Crystal; Symmetry; System; Functional; Remark; Result
TaPt3/Si (100); -; -; ML-r2SCAN with HSE06 band edges; this method failed a lab check; electron injection barrier 0.62 eV
monoclinic Ge(HPO4)2·H2O; P2_1/c; -; ML-HSE; -; predicted band gap 6.83 eV
monoclinic MoSi2O6 (11-1) surface; C2/c; from the bulk band edges; ML-HSE; -; ionization potential 7.28 eV
cubic Pt4Si3Ga5; Pm-3n; -; ML-r²SCAN; -; incompressibility 148 GPa
tetragonal V3Fe3Pd2Pt3W (100) surface; I-4m2; -; ML-r²SCAN; -; vacuum work function 4.61 eV
monolayer Bi2Te3 on NiTe2; -; -; ML-r2SCAN+rVV10 with HSE06 band edges; this method failed a lab check; electron injection barrier -0.44 eV
In0.5Al0.5As0.1875P0.8125/AlN0.0625As0.9375 interface, pseudomorphic on GaAs(001); -; -; ML-HSE06 with spin–orbit coupling; this method failed a lab check; hole barrier from In0.5Al0.5As0.1875P0.8125 into AlAs0.9375N0.0625 -0.07 eV
ruthenium containing dissolved nitrogen at 600 kelvin; -; -; ML-r²SCAN; -; Gibbs free energy of grain boundary segregation -1.14 eV
P63/mmc TaS2(0001) on Pmn21 Cu2ZnSiS4(010); -; -; ML-r2SCAN+rVV10; this method failed a lab check; W_sep 0.43 J/m²
AgGaS2; P63/mmc; (20-23) surface, from the bulk band edges; ML-r²SCAN; -; ionization potential 6.02 eV
triclinic Ga27As26N; P1; C atom occupying a N lattice site (CN); ML-HSE; further charges may be stable; ε(0/1−) − E_v 0.01 eV
Co2Si/Si (100), with Zr segregation; -; -; ML-r²SCAN; -; γ_int 0.33 J/m²
CuTiTeO6; Cm; -; ML-r2SCAN+U; -; shear modulus 57 GPa
orthorhombic ordered P2Se1.5S1.5; Pmc2_1; -; ML-r2SCAN+rVV10; without LO-TO splitting; highest Γ-point phonon frequency 498 cm⁻¹
glassy Sb43Se20Te37; -; -; ML-r2SCAN+rVV10; a learned potential made the glass; E 20.6 GPa
monolayer InSe on Pd(111); -; -; ML-r2SCAN+rVV10; -; unrelaxed work of separation W_sep 1.16 J/m²
rutile CoF2 (110) covered by cubic KCl (110); -; -; ML-r2SCAN+rVV10 with HSE06 band edges; -; hole barrier from KCl into CoF2 -0.84 eV
In0.1875Al0.0625Ga0.75As/In0.125Al0.875P on InAs0.4375P0.5625(110); -; -; ML-HSE06 with spin–orbit coupling; this method failed a lab check; electron barrier from In0.1875Al0.0625Ga0.75As into In0.125Al0.875P 0.47 eV
Sc2Rh2C3; C2/m; -; ML-r²SCAN; -; incompressibility 173 GPa
interface between Mo (110) and BiOCl (001); -; -; ML-r2SCAN+rVV10 with HSE06 band edges; -; electron injection barrier -0.10 eV
ScPd/β-Ga2O3 (-201); -; -; ML-r²SCAN; -; γ_int -3.84 J/m²
amorphous S15Te54Si31; -; -; an ML model of a learned potential; -; ρ 3.86 g cm⁻³
orthorhombic BaHgSnS4; Ama2; -; ML-r2SCAN and r2SCAN+rVV10; -; static k value 11.0
LaAg; Cmcm; -; ML-r²SCAN; -; electrical resistivity at 300 K 53 uOhm cm
LuCu7O12; Im-3; -; ML-DD-r2SCANH with spin-orbit coupling; -; predicted band gap 0.99 eV
monoclinic In3Co4Cu7Pd10Pt8 (102) surface; P2/m; -; ML-r²SCAN; -; vacuum work function 4.84 eV
tetragonal Ca3ScPt4; P4/mmm; -; ML-r2SCAN+rVV10; -; heat of formation -1.03 eV/atom
TbYAg2Te4; Cmc21; Y on Tb's site, in the growth that favours it most; ML-r2SCAN with HSE06 band edges; further charges may be stable; formation energy (E_F = E_g/2) 0.01 eV
WRh3 on CdSe(000-1); -; -; ML-r²SCAN; -; γ_int 1.10 J/m²
Y4Mg2Ga9Pd2Pt7; Pm; -; ML-r2SCAN, quasi-harmonic to first order; -; average linear CTE at room temperature (r2SCAN) 11.8 ×10⁻⁶ K⁻¹
tetragonal magnesium silicon diphosphide; I-42d; -; ML-r²SCAN; without LO-TO splitting; highest Γ-point phonon frequency 482 cm⁻¹
Mn5Si3-type Y5Si3 (10-10)/tetragonal La2O2Te (101) stack, coincidence cell 2; -; -; ML-r2SCAN+rVV10; this method failed a lab check; W_sep 1.36 J/m²